These calculated values have been blurred a little, so none is exact

Within approximate HSE06, S atom at an interstitial site carrying total charge +2 in HfSiO4 (zircon-type) is found to have a migration barrier (along [0 0 1]) of 1.44 eV.
K atom at an interstitial site carrying total charge +1 in SiO2 in P3221 (α-quartz) was studied in approximate HSE06, where its kinetic barrier to long-range diffusion (along [0 0 1]) equals 0.27 eV.
The 0 state of vacancy-mediated Sn_Zn (V_Zn partner) in ZnTe (zinc-blende) was studied in approximate HSE06, where its long-range migration barrier (in all three dimensions) equals 1.14 eV.
Ni interstitial, q = +1 in Si2N2O (orthorhombic, unpaired electrons: 1) was studied in approximate r2SCAN, where its migration barrier (along [0 0 1]) equals 0.02 eV.
B atom at an interstitial site in bcc Nb was studied in approximate r2SCAN, where its migration barrier (in all three dimensions) equals 0.79 eV.
Al-site Cr with an adjacent Al vacancy in fcc Al was studied in approximate r2SCAN (remark: The lowest form has the vacancy as far from the guest as the definition allows, so they may repel, and be kept together only by the definition), where its migration barrier (in all three dimensions) equals 1.63 eV.
Al in interstitial configuration, q = +1 in Si3N4 in P63/m (β-phase) was studied in approximate HSE06, where its migration enthalpy (along [0 0 1]) equals 1.13 eV.
Within approximate r2SCAN, H(i)^+1 in In2O3 (bixbyite) is found to have a diffusion barrier (in all three dimensions) of 1.19 eV.
Within approximate r2SCAN, migration of interstitial zinc in GaP in F-43m (zinc-blende, charge +2) is found to have a migration barrier (in all three dimensions) of 0.23 eV.
Ti-site W with an adjacent Ti vacancy in charge state -2 in rutile TiO2 was studied in approximate HSE06, where its kinetic barrier to long-range diffusion (along [0 0 1]) equals 2.37 eV.
Substitutional Cl on the O sublattice diffusing with a O vacancy in charge state +3 in rhombohedral LaAlO3 was studied in approximate HSE06 (remark: The guest and the vacancy have formal charges of one sign, so they may repel, and be kept together only by the definition), where its migration barrier (in all three dimensions) equals 1.2 eV.
Ru_W with a neighbouring V_W in bcc W was studied in approximate r2SCAN, where its activation energy for migration (in all three dimensions) equals 2.15 eV.
The Al_B–V_B complex with charge -3 in BN (zinc-blende) was studied in approximate r2SCAN, where its migration barrier (in all three dimensions) equals 2.87 eV.
Within approximate r2SCAN, mobile interstitial B in the +3 charge state in Ga2O3 in C2/m (β-phase) is found to have a diffusion barrier (along [0 1 0]) of 1.24 eV.
Cr migration by the interstitial mechanism in CdTe in F-43m (zinc-blende, charge +1, unpaired electrons: 5) was studied in approximate r2SCAN (remark: The lowest form's or the saddle's largest moves, in the smaller cell and then in HSE06, add up to over 0.8 Å, so HSE06's value is less sure), where its migration enthalpy (in all three dimensions) equals 0.04 eV.
Pt_Ti–V_Ti pair in TiSi2 in Fddd (C54) was studied in approximate r2SCAN, where its migration energy (along [0 1 1]) equals 4 eV.
N in interstitial configuration, q = 0 in bulk 2H-WS2 (unpaired electrons: 1) was studied in approximate HSE06, where its migration barrier (within the (0 0 1) plane) equals 2.5 eV.
Within approximate DFT-r2SCAN, migration of the vanadium interstitial in 3C-carborundum in F-43m, No. 216 (2+ charge state, unpaired electrons: 3) (remark: If the spin changes on the way, to 1 unpaired electrons, the barrier in r2SCAN could be as low as 2.49 eV; If the spin changes on the way, to 1 unpaired electrons, the barrier in HSE06 could be as low as 2.58 eV) is found to have a migration barrier in all three dimensions of 3.04 eV.
Within approximate r2SCAN, Nb_Ti with a neighbouring V_Ti in TiN in Fm-3m (rock-salt) is found to have an activation energy for migration (in all three dimensions) of 4.95 eV.
Within approximate r2SCAN, Br interstitial [-1] in AlAs (zinc-blende) is found to have an energy barrier for diffusion (excluding formation) (in all three dimensions) of 0.46 eV.
Within approximate HSE06, the Pd interstitial with charge 0 in SnO (tetragonal) is found to have a hopping barrier for long-range diffusion (within the (0 0 1) plane) of 0.32 eV.
Within approximate r2SCAN, Ti on the Zn site paired with a Zn vacancy in the 0 charge state in ZnSe (zinc-blende) is found to have an energy barrier for diffusion (excluding formation) (in all three dimensions) of 1.31 eV.
Within approximate r2SCAN, La on the Ge site paired with a Ge vacancy in charge state -5 in rutile GeO2 is found to have a migration barrier (along [0 0 1]) of 3.07 eV.
Within approximate HSE06, He_int^0 in SiGe in F-43m (ordered zinc-blende) is found to have a migration barrier (in all three dimensions) of 0.77 eV.
The -2 state of W_Hf bound to a nearest-neighbour Hf vacancy in polar orthorhombic HfO2 was studied in approximate r2SCAN, where its rate-limiting migration barrier (along [1 0 0]) equals 2.8 eV.
Within approximate r2SCAN, migration of interstitial chlorine in LiTaO3 in R3c (rhombohedral, charge -1) (remark: In r2SCAN another form that isn't compact lies up to 0.3 eV below the one that the barrier counts from) is found to have a migration barrier (in all three dimensions) of 1.48 eV.
Within approximate r2SCAN, vacancy-mediated carbon diffusion in ZrO2 in P21/c (monoclinic, on O's site, paired with a vacancy of O, charge 0) is found to have a diffusion barrier (along [0 1 0]) of 2.55 eV.
Within approximate HSE06, S_Si with a neighbouring V_Si with charge +1 in silicon (unpaired electrons: 1) (remark: The lowest form's or the saddle's largest moves, in the smaller cell and then in HSE06, add up to over 0.8 Å, so HSE06's value is less sure) is found to have a long-range migration barrier (in all three dimensions) of 1.85 eV.
Migration of interstitial helium in Ge in Fd-3m (diamond-cubic, charge 0) was studied in approximate r2SCAN, where its diffusion barrier (in all three dimensions) equals 0.62 eV.
Interstitial Sb in charge state +3 in SnO2 (rutile) was studied in approximate r2SCAN, where its energy barrier for diffusion (excluding formation) (along [1 -1 0]) equals 1.15 eV.
Within approximate HSE06, the 0 state of the Pt interstitial in ZnO in P63mc (wurtzite) is found to have a migration enthalpy (within the (0 0 1) plane) of 1.32 eV.
The O_N-V_N pair in ZrN in Fm-3m (rock-salt) was studied in approximate r2SCAN, where its migration barrier (in all three dimensions) equals 3.37 eV.